Values estimated by a neural network for possibly hypothetical materials (not calculations).

According to ML-r2SCAN and r2SCAN+rVV10, Cs3P [P63/mmc] has a static k value of 13.9.
According to ML-r2SCAN+U, La2Mo2O9 [P21/c] has a static k value of 21.4.
According to ML-DFT-r2SCAN, Nd2HoW3Br3O12 [P-1] has a static k value of 11.3.
According to ML-r2SCAN and r2SCAN+rVV10, Tb2Tl2SeS5 [R-3m] has a static k value of 24.0.
According to ML-r2SCAN and r2SCAN+rVV10, RhIrS3 [R-3] has a static k value of 19.2.
According to ML-DFT-r2SCAN, KGaTe2 [Fdd2] has a static k value of 9.7.
According to ML-DFT-r2SCAN, Ca2Sn3O8 [C2/m] has a static k value of 9.1.
According to ML-DFT-r2SCAN, Zn2Ga2O5 [P63/mmc] has a static k value of 11.9.
At the ML-PBEsol+U level, Ca5P2O10 [C2221] shows a static k value of 12.2.
According to ML-DFT-r2SCAN, Ag2Te2O7 [P-1] has a static k value of 12.6.
According to ML-DFT-r2SCAN, BaTaAl3F16 [Pm] has a static k value of 6.6.
According to ML-r2SCAN and HSE06, CaCo2F6 [P21/m] has a static k value of 6.7.